All values below are estimates from a machine-learned model of what the named method would give, not calculations or measurements. Some random noise has been added.

Note on a dopant-vacancy complex of composition Zn2V in Si (Fd-3m) with an extra Zn atom between lattice sites attached: trapping energy (energy released when the neutral cluster binds one more neutral interstitial) with ML-HSE06 is about 3.2 eV.
With exchange and correlation described by ML-HSE06, the neutral-interstitial binding energy for Si containing one vanadium atom in an interstitial position attached to a vacancy whose nearest neighbours include four P is 2.24 eV.
Using ML-HSE06, we find that the interstitial-to-cluster binding energy for the defect in Ge made by adding an interstitial Pt atom to a cluster of three As substituted next to a vacancy (remark: all defects neutral) is 2.82 eV.
Within ML-HSE06, the binding energy (separated minus paired, all defects neutral) for the nearest-neighbour pair of an interstitial S atom and the Ga-on-Ge substitution in germanium comes to 0.7 eV.
For interstitial N attached to a vacancy decorated with two Mg on adjacent substitutional sites in Ge (remark: all defects neutral), the interstitial trapping energy at the ML-HSE06 level of theory is 4.03 eV.
Entry for the nearest-neighbour pair of interstitial Zn and a single Pt atom replacing Ge in SiGe (F-43m): ML-HSE06 binding energy (cost of moving the two defects far apart, all species neutral) = about 1.9 eV.
For SiGe (F-43m) with Bi at a site normally held by Ge sitting right next to Ru at a site normally held by Si, ML-HSE06 gives the association energy (energy released on pairing, with all species neutral) as 1.5 eV.
What does ML-HSE06 give for the neutral-pair binding energy (positive when the pair is more stable than its separate neutral parts) of a complex of a substitutional Nb atom and Se at a site normally held by Ge at nearest-neighbour separation in Ge? 1.38 eV.
At the ML-HSE06 level, the pairing energy (isolated neutral defects minus neutral pair, positive if bound) for substitutional B on the Ge site adjacent to vanadium occupying one Ge site in Ge (Fd-3m) is about 0.72 eV.
